* amorphous Ge₂₂Se₄₁S₃₇: ML-r²SCAN+rVV10 (remark: a learned potential made the glass) energy of formation from the elements -0.15 eV atom⁻¹
* amorphous In₂₆Si₁₉Se₅₅: ML-r²SCAN+rVV10 (remark: a learned potential made the glass) energy of formation from the elements -0.39 eV atom⁻¹
* amorphous 53ZnO·42SnO₂·5ZrO₂: ML-r²SCAN+rVV10 (remark: a learned potential made the glass) energy of formation from the elements -1.78 eV atom⁻¹
* amorphous B77Mg14Al9 oxide: ML-r²SCAN+rVV10 (remark: a learned potential made the glass) energy of formation from the elements -2.66 eV atom⁻¹
* amorphous 91.3SiO₂·8.7Lu₂O₃: ML-r²SCAN+rVV10 (remark: a learned potential made the glass) energy of formation from the elements -3.06 eV atom⁻¹
* amorphous Si60Ge40 oxide: ML-r²SCAN+rVV10 (remark: a learned potential made the glass) energy of formation from the elements -2.47 eV atom⁻¹
* amorphous W₅₉C₁₆N₉H₁₆ (2.603 g/cm3): ML-r²SCAN+rVV10 (remark: a learned potential made the glass) energy of formation from the elements 0.38 eV atom⁻¹
* amorphous 65.2Ta₂O₅·26.1SiO₂·8.7Al₂O₃: ML-r²SCAN+rVV10 (remark: a learned potential made the glass) energy of formation from the elements -3.02 eV atom⁻¹
* amorphous 65HfO₂·27.4Nb₂O₅·7.6ZnO: ML-r²SCAN+rVV10 (remark: a learned potential made the glass) energy of formation from the elements -3.24 eV atom⁻¹
* amorphous Si59N41 at 2.782 g/cm³: ML-r²SCAN+rVV10 (remark: a learned potential made the glass) energy of formation from the elements -0.64 eV atom⁻¹
* Fe₈₃Hf₁₇ glass: ML-DFT-r2SCAN (remark: a learned potential made the glass) energy of formation from the elements 0.04 eV atom⁻¹
* amorphous Ge34As6Se60: ML-r²SCAN+rVV10 (remark: a learned potential made the glass) energy of formation from the elements -0.16 eV atom⁻¹
* amorphous Al45Fe27B15Si13 oxide: ML-r²SCAN+rVV10 (remark: a learned potential made the glass) energy of formation from the elements -2.80 eV atom⁻¹
* amorphous Y82Si18 oxynitride with 5% N: ML-r²SCAN+rVV10 (remark: a learned potential made the glass) energy of formation from the elements -3.60 eV atom⁻¹
* Ni₅₃Ta₄₇ glass: ML-DFT-r2SCAN (remark: a learned potential made the glass) energy of formation from the elements -0.09 eV atom⁻¹
* amorphous 91.9ZnO·8.1Al₂O₃: ML-r²SCAN+rVV10 (remark: a learned potential made the glass) energy of formation from the elements -1.83 eV atom⁻¹